monoclinic SrHf₂ZrN₄ (P2/m)
functional: ML-r2SCAN meta-GGA
R at λ = 550 nm: 39 %

tetragonal Ba₂AgAl₄Si₃ (P4̄m2)
functional: ML-r2SCAN meta-GGA
R at λ = 550 nm: 54 %

tetragonal Sr₂CoBN (P4/mmm)
functional: ML-r2SCAN meta-GGA
R at λ = 550 nm: 38 %

Sr2Gd3GaSi4 (P-4m2)
functional: ML-r2SCAN meta-GGA
R at λ = 550 nm: 44 %